Machine-learning estimates, not calculations

α-Al2O3, -5 state of the K_Al–V_Al complex | surrogate HSE06 | migration barrier 2.61 eV
4H-SiC, N_i^-2 | ML-predicted r2SCAN | rate-limiting migration barrier 2.29 eV